Estimates for ideal, clean interfaces

1. film of PtSn(10-10) on Na2S(110): ML-estimated r2SCAN+rVV10 (remark: this method failed a lab check: work of separation) work of separation 0.78 J m⁻²